Estimated by a model fitted to DFT

With ML-hybrid DFT (HSE06), we obtain for the F_O-Clᵢ associate in cubic Sc₂O₃ a pairing energy for neutral pair from neutral constituents (isolated defects minus complex) of 2.28 eV. Calculations on the Lu_Si-Sb_Si associate in quartz (SiO₂) (P3₂21) with estimated hybrid DFT (HSE06) yield a pairing energy for E_F = E_v + E_g/2 (isolated defects minus complex) of 1.13 eV. With ML-predicted hybrid DFT (HSE06), we obtain for the P_Ge-Coᵢ associate in rutile GeO₂ a pairing energy for n-type limit, E_F = E_c (isolated defects minus complex) of 1.5 eV. With surrogate hybrid DFT (HSE06), we obtain for the Na_Mo-Nᵢ associate in 2H-MoS₂ (P6₃/mmc) a pairing energy for (Na_Mo-Nᵢ)¹⁻ from Na_Mo¹⁻ + Nᵢ⁰ (isolated defects minus complex) of 1.67 eV. With ML-predicted hybrid DFT (HSE06), we obtain for C on O's site next to a vacancy of O in ceria (CeO2) (Fm-3m) (remark: shallow levels aren't counted) a transition level ε(8+/6+) measured from the VBM of 1.37 eV. With surrogate hybrid DFT (HSE06), we obtain for the As_Si-Sn_Si associate in 4H-SiC (P6₃mc) a pairing energy for neutral pair from neutral constituents (isolated defects minus complex) of -0.03 eV. Calculations on Bi on Ge's site next to Li on Ge's site in diamond-cubic Ge (Fd-3m) with ML-predicted hybrid DFT (HSE06) yield a pairing energy for neutral pair from neutral constituents (isolated defects minus complex) of 1.69 eV. With ML-hybrid DFT (HSE06), we obtain for the Crᵢ-Fᵢ associate in Si a pairing energy for (Crᵢ-Fᵢ)²⁺ from Crᵢ¹⁺ + Fᵢ¹⁺ (isolated defects minus complex) of -0.07 eV. Calculations on Ta migration by the vacancy mechanism in GaN (P63mc) (wurtzite, on Ga's site, paired with a vacancy of Ga, charge -2) with ML-estimated DFT (r2SCAN) yield a migration barrier of 2.44 eV. With ML-hybrid DFT (HSE06), we obtain for Be on C's site next to interstitial Cl in C (Fd-3m) (remark: shallow levels aren't counted) a transition level ε(1+/0) measured from the VBM of 1.27 eV. Calculations on Sb migration by the interstitial mechanism in MgO (Fm-3m) (rock-salt, charge +3) with surrogate DFT (r2SCAN) yield a migration barrier of 2.18 eV. Calculations on the F_O-P_O associate in ordered Hf₀.₅Zr₀.₅O₂ (Pc) (chemically ordered alloy) with ML-predicted hybrid DFT (HSE06) (remark: shallow levels aren't counted) yield a transition level ε(2+/0) measured from the VBM of 2.5 eV. With ML-hybrid DFT (HSE06), we obtain for the Al_Zn-C_S associate in zinc-blende ZnS (F4̄3m) a pairing energy for (Al_Zn-C_S)¹⁻ from Al_Zn¹⁺ + C_S²⁻ (isolated defects minus complex) of 1.51 eV. With ML-predicted hybrid DFT (HSE06), we obtain for the Al_Ga-Be_In associate in indium gallium zinc oxide (InGaZnO₄) (P2/m) (chemically ordered alloy) a pairing energy for (Al_Ga-Be_In)¹⁺ from Al_Ga⁰ + Be_In¹⁺ (isolated defects minus complex) of 0.04 eV. Calculations on C migration by the interstitial mechanism in Si3N4 (P63/m) (β-phase, charge +2) with estimated DFT (r2SCAN) yield a migration barrier of 1.08 eV. With ML-predicted hybrid DFT (HSE06), we obtain for the Sc_Hf-W_Hf associate in polar orthorhombic HfO₂ (Pca2₁) a pairing energy for (Sc_Hf-W_Hf)⁵⁻ from Sc_Hf¹⁻ + W_Hf⁴⁻ (isolated defects minus complex) of -0.41 eV. With ML-estimated hybrid DFT (HSE06), we obtain for As migration by the vacancy mechanism in HfSiO4 (I41/amd) (zircon-type, on O's site, paired with a vacancy of O, charge -1) a migration barrier of 4.16 eV. With surrogate DFT (r2SCAN), we obtain for Ge migration by the interstitial mechanism in ZnSe (F-43m) (zinc-blende, charge -2) a migration barrier of 0.87 eV. With ML-predicted hybrid DFT (HSE06), we obtain for Si on O's site next to W on Sn's site in rutile SnO2 (P42/mnm) (remark: shallow levels aren't counted) a transition level ε(4+/2+) measured from the VBM of 1.32 eV. Calculations on the O_N-Sb_Al associate in aluminum nitride (AlN) with surrogate hybrid DFT (HSE06) yield a pairing energy for (O_N-Sb_Al)³⁺ from O_N¹⁺ + Sb_Al²⁺ (isolated defects minus complex) of -1.69 eV. Calculations on I on Si's site next to P on Si's site in zinc-blende SiGe (F-43m) (an ordered alloy) with ML-hybrid DFT (HSE06) yield a pairing energy for (I_Si-P_Si)¹⁺ from I_Si⁰ + P_Si¹⁺ (isolated defects minus complex) of 0.19 eV. Calculations on the Be_Ga-Mo_Ga associate in gallium arsenide (GaAs) with ML-predicted hybrid DFT (HSE06) yield a pairing energy for neutral pair from neutral constituents (isolated defects minus complex) of 1.07 eV. Calculations on the Sc_B-Naᵢ associate in h-BN (P6₃/mmc) with estimated hybrid DFT (HSE06) yield a pairing energy for (Sc_B-Naᵢ)⁰ from Sc_B⁰ + Naᵢ⁰ (isolated defects minus complex) of 2.02 eV. With estimated hybrid DFT (HSE06), we obtain for interstitial W diffusion in β-Ga₂O₃ (C2/m) (neutral charge state) a migration barrier of 1.35 eV.